LaPd2O4 (space group P42/mmc) was studied in ML-r²SCAN, where its modulus of rigidity equals 43 GPa. NiGe(BO3)2 (space group R-3) was studied in ML-r²SCAN, where its modulus of rigidity equals 112 GPa.